Machine-learning estimates for materials that may not exist.

ML-r²SCAN+rVV10 with HSE06 band edges predicts that an oxygen vacancy (V(O)) in Bi2BaO4 in C2/m (in the growth that favours it most) (remark: further charges may be stable) has a charge-state +2 formation energy (EF at the VB maximum) of -3.4 eV.

ML-r2SCAN predicts that Li2KSb in Fm-3m has a θD (from mean phonon frequency) of 355 K.

ML-r2SCAN predicts that Sm2SnS5 in Pbam has a universal elastic anisotropy (AU) of 0.24.

ML-HSE06 gives ZnCu2GeSeS3 in Pmn2_1 an atomic volume of 20 Å³/atom.

ML-r2SCAN gives PdFrZrNb in F-43m a ħω of the lowest plasmon of 10 eV.

ML-r²SCAN+U predicts that CdFe2Mo2O10 in P21/c has a μ0M of 0.00 T.

ML-r2SCAN gives Fe3RhPt2ZnIn2 in Amm2 an elastic tensor component C13 of 124 GPa.

ML-r²SCAN+rVV10 gives VSr3N3 in P6_3/m a vl of 4.9 km/s.

ML-r2SCAN predicts that CaAsS in P2_1/c has an energy separation ΔE to the next valence band of 0.08 eV.

ML-r2SCAN predicts that AgLa2AsO2 in P3m1 has a crystallographic density Dx of 6.9 g/cm^3.

ML-r2SCAN gives Ga3AuPt2La3 in P-62m an interband ε2 at 3 eV of 12.

ML-r2SCAN gives Ga2TaNaCl6F6 in P4_2/m a predicted minimum direct energy gap of 3.9 eV.